Machine-learning estimates, not calculations

We ran estimated HSE06 hybrid DFT on hafnium-site beryllium adjacent to a native oxygen interstitial in HfO₂ [#29] and found that its binding energy ((Be_Hf-Oᵢ) (q = 0) formed from Be_Hf (q = 0) + Oᵢ (q = 0), positive if bound) is 1.97 eV.
When zirconium-site magnesium adjacent to oxygen-site selenium in monoclinic ZrO₂ [#14] is calculated with ML-HSE06 hybrid DFT, the binding energy ((Mg_Zr-Se_O) (q = -2) formed from Mg_Zr (q = -2) + Se_O (q = 0), positive if bound) is 0.72 eV.
We ran ML-estimated HSE06 hybrid DFT on aluminum-site beryllium adjacent to aluminum-site beryllium in α-Al₂O₃ [#167] and found that its binding energy ((Be_Al-Be_Al) (q = 0) formed from Be_Al (q = 0) + Be_Al (q = 0), positive if bound) is 0.83 eV.
We ran ML-predicted HSE06 hybrid DFT on As on Si's site next to F on O's site in Si2N2O [Cmc21] and found that its binding energy ((As_Si-F_O) (q = -4) formed from As_Si (q = -3) + F_O (q = -1), positive if bound) is 0.39 eV.
We ran ML-estimated HSE06 hybrid DFT on gallium-site lutetium adjacent to gallium-site strontium in beta-Ga₂O₃ and found that its binding energy (neutral pair from neutral constituents, positive if bound) is 0.1 eV.
We ran ML-estimated HSE06 hybrid DFT on silicon-site titanium adjacent to a native carbon interstitial in 4H-SiC and found that its binding energy (Fermi level at the conduction band minimum, positive if bound) is 1.39 eV.
We ran ML-predicted HSE06 hybrid DFT on tin-site beryllium adjacent to a missing oxygen atom in tetragonal rutile SnO₂ and found that its binding energy ((Be_Sn-V_O) (q = +1) formed from Be_Sn (q = -1) + V_O (q = +2), positive if bound) is 2.24 eV.
When oxygen-site carbon adjacent to nitrogen at an interstitial site in α-quartz SiO₂ is calculated with ML-predicted HSE06 hybrid DFT, the binding energy (Fermi level at the valence band maximum, positive if bound) is 1.3 eV.